The ML-estimated band gap energy characteristic of Tb4Ti0.95Nb0.05Se4O4 is 0.50 electron volts.

The ML-estimated band gap of orthorhombic KCsSnF6 [Pna21] is 7.17 eV.

Sb0.6Ta0.4H3OF6 exhibits an ML-estimated bandgap of 5.62 electronvolts.

The ML-estimated fundamental gap of InSb0.93As0.07 equals 0.52 electronvolts.